# ML estimates for known or invented materials (not first-principles results)

We ran ML-DFT (r2SCAN) on Sr2Ta3Cu9Si3Au [Pm] and found that its N(EF) with SOC is 0.391 per eV per atom.
When Mn9Ga8Ag2Au2 [Imm2] is calculated with ML-DFT (r2SCAN), the N(EF) with SOC is 0.378 per eV per atom.
When Ti2FeCo2AgGa2 [P-4m2] is calculated with ML-DFT (r2SCAN), the N(EF) with SOC is 0.379 per eV per atom.
When La6IrNi5 [Immm] is calculated with ML-DFT (r2SCAN), the N(EF) with SOC is 0.72 per eV per atom.